Estimates for ideal, clean interfaces

compound, theory, remark, work of separation [J/m²]
Cu15Si4 (110) [I-43d] on top of TaGe2 (10-10) [P6222], estimated r²SCAN+rVV10, -, 3.1
Fm-3m Ac(100) on F-43m YNiBi(100), estimated r²SCAN+rVV10, this method failed a lab check: work of separation, 1.79
ScTe (10-13) [P63/mmc] on top of La2O2S (0001) [P-3m1], estimated r²SCAN+rVV10, this method failed a lab check: work of separation, 1.38
Pnma Ni2Ge(100) on Fd-3m C(110), estimated r²SCAN+rVV10, this method failed a lab check: work of separation, 3.3